- hexagonal Ti3GeSb3(21-30) slab in P63/m: ML-r2SCAN+rVV10 electron work function 4.55 eV
- orthorhombic Au2NbSn(130) slab in Cmcm: ML-DFT (PBEsol) electron work function 4.60 eV